Rough figures, taken from calculations and perturbed at random

* SiO2, interstitial Ga [+1], α-quartz: approximate r2SCAN migration barrier (along [0 0 1]) 0.32 eV
* hexagonal La2O3, Sn substituting La and migrating via a La vacancy in the -2 charge state: approximate r2SCAN rate-limiting migration barrier (within the (0 0 1) plane) 1.9 eV
* BAs, mobile interstitial He with charge 0, zinc-blende: approximate r2SCAN migration enthalpy (in all three dimensions) 0.99 eV
* β-Ga2O3, S substituting O and migrating via a O vacancy carrying total charge 0: approximate HSE06 activation energy for migration (along [0 1 0]) 3.13 eV
* zinc-blende ZnSe, interstitial Ca atoms, q = +2: approximate r2SCAN migration enthalpy (in all three dimensions) 1.05 eV
* CdTe [F-43m], interstitial Sn atom carrying total charge +2, zinc-blende: approximate HSE06 energy barrier for diffusion (excluding formation) (in all three dimensions) 0.73 eV
* monoclinic HfO2, diffusing Co interstitials carrying total charge 0, unpaired electrons: 1: approximate r2SCAN migration barrier (within the (1 0 0) plane) 2.59 eV
* W [Im-3m], Ge migration by the vacancy mechanism, bcc, on W's site, paired with a vacancy of W: approximate r2SCAN migration energy (in all three dimensions) 2.63 eV
* α-Al2O3, Ge_Al–V_Al pair in charge state -2: approximate HSE06 energy barrier for diffusion (excluding formation) (within the (0 0 1) plane) 2.18 eV
* MgO, Sn atom at an interstitial site, q = +2, rock-salt: approximate HSE06 energy barrier for diffusion (excluding formation) (in all three dimensions) 2.02 eV
* tetragonal SrTiO3, Pt interstitial in charge state +2: approximate HSE06 kinetic barrier to long-range diffusion (in all three dimensions) 3.64 eV
* zinc-blende GaSb, +1 state of interstitial Li: approximate r2SCAN migration barrier (in all three dimensions) 0.78 eV
* CaF2 [Fm-3m], copper migration by the vacancy mechanism, fluorite-type, on Ca's site, paired with a vacancy of Ca, charge -2, unpaired electrons: 1: approximate r2SCAN energy barrier for diffusion (excluding formation) (in all three dimensions) 1.35 eV
* GeO2 [P42/mnm], Co migration by the interstitial mechanism, rutile, charge +3: approximate r2SCAN (remark: At the highest saddle the closed shell isn't the lowest electronic state; If the spin changes on the way, to 4 unpaired electrons, the barrier in r2SCAN in the smaller cell could be as low as 1.75 eV; If the spin changes on the way, to 2 unpaired electrons, the barrier in r2SCAN could be as low as 1.59 eV; If the spin changes on the way, to 2 unpaired electrons, the barrier in HSE06 could be as low as 1.46 eV) migration enthalpy (along [1 -1 0]) 3.16 eV
* Si3N4 [P63/m], La migration by the interstitial mechanism, β-phase, charge +3: approximate r2SCAN migration barrier (along [0 0 1]) 0.78 eV
* SnO2 [P42/mnm], +4 state of mobile interstitial Hf, rutile: approximate r2SCAN rate-limiting migration barrier (along [0 0 1]) 1.12 eV
* ZrO2 [P21/c], diffusing Ta interstitials with charge +2, monoclinic, unpaired electrons: 1: approximate r2SCAN diffusion barrier (along [1 0 1]) 2.74 eV
* SiGe, interstitially diffusing Pd [0], ordered zinc-blende: approximate r2SCAN migration barrier (in all three dimensions) 0.33 eV